Properties predicted by machine learning for possibly hypothetical materials (not calculations)

## Y₃Be in contact with amorphous zirconia
ML-r²SCAN results
remark: a learned potential made the glass; this method failed a lab check
gate electrode EWF: 3.59 eV

## scandium trialuminide (111) in contact with Re-ended rhenium diboride (0001) (rhenium diboride structure)
ML-r2SCAN+rVV10 results
remark: this method failed a lab check
reversible work per unit area to separate the interface into two free surfaces: 4.09 J/m^2